Machine-learning estimates, not calculations

According to estimated HSE06, beryllium at an aluminum site paired with a molybdenum atom occupying an aluminum site in α-Al2O3 (remark: shallow levels aren't counted) has a -2/-3 ionization level above the VBM of 8.01 eV.

According to estimated HSE06, Cd on the In sublattice and Fe at an interstitial site side by side in cubic InP in F-43m (remark: shallow levels aren't counted) has a position of the +1/0 level above the VBM of 0.58 eV.

According to ML-HSE06, a nearest-neighbor pair of iodine on the oxygen site and cadmium at a gallium site in InGaZnO4 in P2/m (an ordered alloy) (remark: shallow levels aren't counted) has a +1/0 thermodynamic level (from VBM) of 0.87 eV.

At the ML-HSE level, an arsenic vacancy defect adjacent to vanadium at an interstitial site in CuAu-type InGaAs2 (long-range-ordered alloy) (remark: shallow levels aren't counted) shows a (+/0) defect level above the top of the valence band of 0.56 eV.

At the surrogate HSE06 level, substitutional Mg on the Zr sublattice next to Ta in place of one Hf atom in HfZrO4 in Pc (an ordered alloy) (remark: shallow levels aren't counted) shows a transition level above valence band (-2/-3) of 5.35 eV.

According to surrogate HSE06, the Sc_Hf-Be_i complex in monoclinic HfO2 (remark: shallow levels aren't counted) has a +1/-1 ionization level above the VBM of 4.66 eV.

According to ML-predicted HSE06, the nearest-neighbour pair of interstitial Be and Sc substituting for Ce in ceria (CeO2) in Fm-3m (remark: shallow levels aren't counted) has a transition level for +1/0 relative to the VBM of 3.34 eV.

At the ML-predicted HSE06 level, the O_C-Mn_i complex in diamond (remark: shallow levels aren't counted) shows an energy of the +1/0 transition above the valence band top of 2.94 eV.

At the ML-estimated HSE06 level, a complex of a Mg_Cd substitution and a V_Te vacancy in zinc-blende CdTe (remark: shallow levels aren't counted) shows a ε(+2/0) referenced to the valence band edge of 1.09 eV.

According to ML-estimated HSE06, the Cu_Si-Zr_Si pair in α-quartz SiO2 in P3221 (remark: shallow levels aren't counted) has a transition level above valence band (+1/0) of 0.26 eV.

According to estimated HSE06, Be in place of one Zr atom paired with a C atom occupying an O site in monoclinic ZrO2 (remark: shallow levels aren't counted) has a position of the 0/-4 level above the VBM of 3.88 eV.

At the surrogate HSE06 level, the first-neighbour pair formed by a single Mo atom replacing In and one Sc atom in place of a host In atom in cubic In2O3 (remark: shallow levels aren't counted) shows a position of the +3/+2 level above the VBM of 1.64 eV.

According to ML-predicted HSE06, a C_As substitution next to a Li atom occupying a Ga site in zinc-blende GaAs (remark: shallow levels aren't counted) has a ε(-1/-2) referenced to the valence band edge of 0.38 eV.

According to surrogate HSE06, Co on Ge's site next to a vacancy of Ge in diamond-cubic Ge in Fd-3m (remark: shallow levels aren't counted) has a E(-2/-3) − E_VBM of 0.71 eV.

According to ML-estimated HSE06, substitutional calcium on the molybdenum sublattice paired with titanium in place of one molybdenum atom in molybdenite (MoS2) in P63/mmc (remark: shallow levels aren't counted) has a -1/-2 level, VBM-referenced of 0.7 eV.

At the ML-HSE06 level, a C interstitial beside a F_C substitution in 4H-SiC (remark: shallow levels aren't counted) shows a 0/-1 charge-state transition energy above the VBM of 2.63 eV.

According to ML-estimated HSE06, Ag on Y's site next to As on O's site in cubic Y2O3 in Ia-3 (remark: shallow levels aren't counted) has a +5/+4 ionization level above the VBM of 0.43 eV.

At the ML-estimated HSE06 level, N on O's site next to N on O's site in rutile SnO2 (remark: shallow levels aren't counted) shows a (0/-1) level measured from the valence band maximum of 2.6 eV.

At the ML-predicted HSE06 level, the Al_B substitutional defect in the first coordination shell of one Zn atom in place of a host B atom in zinc-blende BAs (remark: shallow levels aren't counted) shows a transition level above valence band (+1/-1) of 0.18 eV.

According to estimated HSE06, a complex of interstitial Cu and interstitial Fe in c-Si (remark: shallow levels aren't counted) has a transition level for +1/0 relative to the VBM of 0.92 eV.

According to surrogate HSE06, the Hf_Ga-Nb_Ga pair in wurtzite GaN in P63mc (remark: shallow levels aren't counted) has a transition level above valence band (+3/+2) of 1.56 eV.

According to surrogate HSE06, an Al_Si substitution paired with Ge substituting for Si in hafnon, HfSiO4 (remark: shallow levels aren't counted) has an energy of the -1/-3 transition above the valence band top of 6.16 eV.

At the surrogate HSE06 level, one Mn atom in place of a host Si atom immediately neighbouring a vacancy on the Si sublattice in Si2N2O in Cmc21 (remark: shallow levels aren't counted) shows a ε(-2/-3) − E_V of 3.66 eV.

At the ML-HSE06 level, an extra Cu atom between lattice sites with the Cu interstitial as its nearest neighbour in hexagonal La2O3 in P-3m1 (remark: shallow levels aren't counted) shows a thermodynamic charge transition level (0/-2) from the valence band of 4.72 eV.